These calculated values have been blurred a little, so none is exact

{"compound": "4H-SiC", "space_group": "P63mc", "system": "B on C's site next to vanadium (V, which isn't a vacancy) on Si's site", "method": "approximate hybrid DFT (HSE06)", "pair binding energy (positive means attraction) for neutral pair from neutral constituents [eV]": 0.98}
{"compound": "cuprite (Cu2O)", "system": "N substitutional on O adjacent to a Cu monovacancy (N_O–V_Cu)", "method": "approximate hybrid DFT (HSE06)", "pair binding energy (positive means attraction) for Fermi level in the middle of the gap [eV]": -0.36}